Calculated results with some random noise added

crystal  symmetry  system  theory  result
diamond cubic Si  Fd-3m  complex of Ge substituting for Si and interstitial H  approximate HSE06  +1/-1 level relative to the VBM 0.95 eV
wurtzite GaN  -  1NN complex of Ge at a site normally held by Ga with an empty Ga lattice site  approximate HSE06  -1/-2 ionization level above the VBM 1.7 eV
bixbyite In2O3  Ia-3  nearest-neighbor pair of Mo in place of one In atom and substitutional F on the O sublattice  approximate HSE06  thermodynamic +3/+2 level above the valence band 2.27 eV
tetragonal rutile SnO2  -  Ca on Sn's site  approximate HSE06  transition level above valence band (0/-1) 1.04 eV